Neural-network predictions for materials that may not exist (not calculations).

ML-r2SCAN, quasi-harmonic to first order predicts that Zn3As2C8 (No. 64) has an average linear CTE at 300 K (r2SCAN) of 7.0 ppm/°C. ML-r2SCAN meta-GGA gives Y3Ta2NbO12 (Pbcn) an average linear thermal expansion coefficient at 300 K of 6.9 ppm/°C. ML-r2SCAN, quasi-harmonic to first order gives Ga3Rh6CaAs (No. 187) an average linear CTE at 300 K (r2SCAN) of 10.2 ppm/°C. ML-r2SCAN, quasi-harmonic to first order gives SnAu2 (No. 164) an average linear CTE at 300 K (r2SCAN) of 21.2 ppm/°C. ML-r2SCAN meta-GGA predicts that Ag12Ru4Ca (No. 204) has an average linear thermal expansion coefficient at 300 K of 15.5 ppm/°C. ML-r2SCAN+rVV10 gives Bi4ZnY10CsSb8 (No. 160) an average linear thermal expansion coefficient at 300 K of 11.2 ppm/°C. ML-r2SCAN, quasi-harmonic to first order gives ordered Ba0.5Sr0.5F2 (No. 36) an average linear CTE at 300 K (r2SCAN) of 18.0 ppm/°C. ML-r2SCAN, quasi-harmonic to first order predicts that In3Ti3Si9B2 (No. 58) has an average linear CTE at 300 K (r2SCAN) of 10.6 ppm/°C.